Approximate values from a learned model for real and hypothetical materials (not calculations).

Calculations on the (021) face of NaFeSn2F10·2H2O in C2/m with ML-r²SCAN yield a valence band maximum below the vacuum level of 6.59 eV.
Calculations on the (010) surface of Ra2Pa2O7 in Imma with ML-r²SCAN yield a valence band maximum below the vacuum level of 4.32 eV.
With ML-r²SCAN, we obtain for the (010) surface of SiSn9Ge3O26 in Pc a valence band maximum below the vacuum level of 7.68 eV.
With ML-r2SCAN+rVV10, we obtain for the (0001) face of CsReSiN4 in P-3m1 a valence band maximum below the vacuum level of 3.88 eV.
Calculations on the (0001) face of LiNO3 in R-3 with ML-r2SCAN+rVV10 yield a valence band maximum below the vacuum level of 6.68 eV.
With ML-r2SCAN+rVV10, we obtain for the (001) face of SrAg2GeS4 in I222 a valence band maximum below the vacuum level of 5.39 eV.
Calculations on the (211) face of Bi2O2ICl in Pmma with ML-r2SCAN+rVV10 yield a valence band maximum below the vacuum level of 6.32 eV.
Calculations on the (0001) face of Y2GeI2 in R-3m with ML-r2SCAN+D4 yield a valence band maximum below the vacuum level of 4.73 eV.
Calculations on the (100) face of Ca2Si2As3P in C2 with ML-r2SCAN+rVV10 yield a valence band maximum below the vacuum level of 4.70 eV.
Calculations on the (101) surface of AlGe2As in I-42d with ML-r2SCAN+rVV10 yield a valence band maximum below the vacuum level of 4.72 eV.
Calculations on the (101) face of Ag2SbPS4 in Cm with ML-r2SCAN+rVV10 yield a valence band maximum below the vacuum level of 5.46 eV.
Calculations on the (0001) face of Ca5P3H in P63/mcm with ML-r2SCAN+rVV10 yield a valence band maximum below the vacuum level of 2.71 eV.
Calculations on the (201) face of CsIn5As4S3O8 in C2/m with ML-r2SCAN+rVV10 yield a valence band maximum below the vacuum level of 4.97 eV.
Calculations on the (10-10) face of Al3Si4Sb3 in P3 with ML-r2SCAN+rVV10 yield a valence band maximum below the vacuum level of 4.83 eV.
Calculations on the (010) face of MgSeO4 in Cmcm with ML-r2SCAN+U+rVV10 yield a valence band maximum below the vacuum level of 8.86 eV.
With ML-r²SCAN, we obtain for the (100) surface of CsWNSe2 in Pbcm a valence band maximum below the vacuum level of 4.69 eV.